Calculated results with some random noise added

approximate HSE06 gives the (Ta_Hf–Y_Hf) defect complex in monoclinic hafnia a trap level Et − Ev (1−/2−) of 5.51 eV. approximate HSE06 gives the (Mg_Al–Mg_Al) defect complex in theta-aluminum oxide a trap level Et − Ev (1+/0) of 0.3 eV. approximate HSE06 gives the (Be_Si–Sc_Si) defect complex in 4H-silicon carbide (remark: Be_Si–Sc_Si can rearrange into a lower defect) a trap level Et − Ev (2−/3−) of 1.62 eV. approximate HSE06 gives the (F_O–O_i) defect complex in HfZrO4 (HZO) (Pc, #7) (alloy with ordered site occupancy) (remark: the host may rearrange around F_O–O_i(+1); F_O–O_i(-1) has rearranged away from the named sites) a trap level Et − Ev (1+/1−) of 1.9 eV. approximate HSE06 gives the (B_Si–Si_i) defect complex in Si (silicon) a trap level Et − Ev (1+/1−) of 0.94 eV. approximate HSE06 gives the (Be_Ga–In_Ga) defect complex in β-gallium(III) oxide a trap level Et − Ev (1+/0) of 0.6 eV.